Estimates from a network trained on simulations for known or invented materials (not first-principles results).

Ca4Sb2Te (Ibca, #73) by ML-r2SCAN => high-frequency dielectric constant ε∞ (r2SCAN) 7.36
Ca5FSb3 (I4/mcm, #140) by ML-HSE06 => ε∞ 9.0
Ba2Ge2S5Se3Si (C2, #5) by ML-r2SCAN => high-frequency dielectric constant ε∞ (r2SCAN) 5.16
CsAu3O2 (cesium gold oxide) (P-3m1, #164) by ML-HSE06 => ε∞ 4.38
NP3Sr6 (R-3, #148) by ML-HSE06 => ε∞ 5.67
S3Se3Zr2 (Pm, #6) by ML-HSE06 => ε∞ 7.43
Au2GaP3S12 (P-42m, #111) by ML-r2SCAN => high-frequency dielectric constant ε∞ (r2SCAN) 5.38
CaAl2HfN4 (calcium aluminum hafnium nitride) (Pc, #7) by ML-r2SCAN => ε∞ 5.03
CuMg4O5 (copper magnesium oxide) (I4/m, #87) by ML-r2SCAN+U+rVV10 and PBEsol+U => ε∞ 4.29
U2Ta6O19 (uranium tantalum oxide) (Cmcm, #63) by ML-r2SCAN and HSE06 => ε∞ 4.70
Ag2GeMgO4 (Pc, #7) by ML-HSE06 => ε∞ 3.53
CdI2Cl3 (P-1) by ML-r2SCAN => high-frequency dielectric constant ε∞ (r2SCAN) 4.26
Ba2CaF6 (barium calcium fluoride) (P-3m1, #164) by ML-r2SCAN0 => ε∞ 2.28
CoCr2TiO6 (cobalt chromium titanium oxide) (R3, #146) by ML-r2SCAN+U and HSE06 => ε∞ 5.46
AgCdMgS4Si (Pc, #7) by ML-r2SCAN => ε∞ 5.28
GdN4PSi (I-4, #82) by ML-r2SCAN => ε∞ 4.86
K3NbS3Te (Pm, #6) by ML-HSE06 => ε∞ 3.87
HfOS (P4/nmm, #129) by ML-r2SCAN => high-frequency dielectric constant ε∞ (r2SCAN) 8.4
AlGaGeO5 (I-4, #82) by ML-r2SCAN => high-frequency dielectric constant ε∞ (r2SCAN) 3.11
LiCu2O2 (Pnma) by ML-HSE06 => ε∞ 5.25
Fr2NaGaF6 (francium sodium gallium fluoride) (Fm-3m, #225) by ML-r2SCAN => high-frequency dielectric constant ε∞ (r2SCAN) 2.35
glaserite-type Cs3Mo2NaO8 by ML-r2SCAN => high-frequency dielectric constant ε∞ (r2SCAN) 2.76
O32PtSi15 (C2, #5) by ML-r2SCAN => high-frequency dielectric constant ε∞ (r2SCAN) 2.50
RaSrWO5 (radium strontium tungsten oxide) (Pnma, #62) by ML-r2SCAN => ε∞ 4.16
Mg2TeSe (I-42d) by ML-r2SCAN => high-frequency dielectric constant ε∞ (r2SCAN) 4.67
Sr3Al2F12 (strontium aluminum fluoride) (Pnnm, #58) by ML-r2SCAN => ε∞ 2.08
Ba6S5Te (C2/m, #12) by ML-HSE06 => ε∞ 4.50
SrMn2(P2O7)2 (P-1) by ML-r2SCAN+U and HSE06 => ε∞ 2.94
LuMnAlO5 (lutetium manganese aluminum oxide) (Pbam, #55) by ML-HSE06 => ε∞ 4.59
AsCeO2Y (P-3m1, #164) by ML-r2SCANh => ε∞ 11.3
Mg2MnF6 (magnesium manganese fluoride) (P42/mnm, #136) by ML-r2SCAN => ε∞ 2.09
BaSn2WO6 (barium tin tungsten oxide) (R-3, #148) by ML-HSE06 => ε∞ 4.71